{"compound": "Cu2Au4ZnIn", "space_group": "R-3m", "method": "ML-r2SCAN meta-GGA", "bandwidth of hyperbolic dispersion [eV]": 0.000}
{"compound": "Pd2ScSr", "space_group": "P4/mmm", "method": "ML-r2SCAN meta-GGA", "bandwidth of hyperbolic dispersion [eV]": 0.000}
{"compound": "Pt5Ni2La4", "space_group": "P2/m", "method": "ML-r2SCAN meta-GGA", "bandwidth of hyperbolic dispersion [eV]": 0.000}
{"compound": "Rh2Ni2ZnMn7Y2", "space_group": "I4mm", "method": "ML-r2SCAN meta-GGA", "bandwidth of hyperbolic dispersion [eV]": 0.000}
{"compound": "SnCu2GeAs4", "space_group": "R3", "method": "ML-r2SCAN meta-GGA", "bandwidth of hyperbolic dispersion [eV]": 0.000}
{"compound": "Zr3SnC", "space_group": "R-3m", "method": "ML-r2SCAN meta-GGA", "bandwidth of hyperbolic dispersion [eV]": 0.000}
{"compound": "Ni2Lu4C5", "space_group": "Pmm2", "method": "ML-r2SCAN meta-GGA", "bandwidth of hyperbolic dispersion [eV]": 0.369}
{"compound": "AgIrPd6", "space_group": "P4/mmm", "method": "ML-r2SCAN meta-GGA", "bandwidth of hyperbolic dispersion [eV]": 0.000}
{"compound": "Mo2Hf3Si3", "space_group": "P63/mcm", "method": "ML-r2SCAN meta-GGA", "bandwidth of hyperbolic dispersion [eV]": 0.000}
{"compound": "SrMg5Ir2", "space_group": "Immm", "method": "ML-r2SCAN meta-GGA", "bandwidth of hyperbolic dispersion [eV]": 0.000}
{"compound": "Au4CuLi2", "space_group": "C2/m", "method": "ML-r2SCAN meta-GGA", "bandwidth of hyperbolic dispersion [eV]": 0.000}
{"compound": "ZrTaAu4", "space_group": "Imma", "method": "ML-r2SCAN meta-GGA", "bandwidth of hyperbolic dispersion [eV]": 0.000}
{"compound": "Ta4ZnIr5RhAu5", "space_group": "P4/mmm", "method": "ML-r2SCAN meta-GGA", "bandwidth of hyperbolic dispersion [eV]": 0.000}
{"compound": "La2Pt2Zn3Ge", "space_group": "Cm", "method": "ML-r2SCAN meta-GGA", "bandwidth of hyperbolic dispersion [eV]": 0.000}
{"compound": "Ta3NiB5Ru5Rh", "space_group": "Pmm2", "method": "ML-r2SCAN meta-GGA", "bandwidth of hyperbolic dispersion [eV]": 0.001}
{"compound": "LaNi3Cu2", "space_group": "P6/mmm", "method": "ML-r2SCAN meta-GGA", "bandwidth of hyperbolic dispersion [eV]": 0.000}